# Machine-learning estimates (not calculations)

MnBi16Te7Se3S15 (P2_1) by ML-r2SCAN + SOC => conduction-band spin-splitting coefficient α 0.7229 eV Å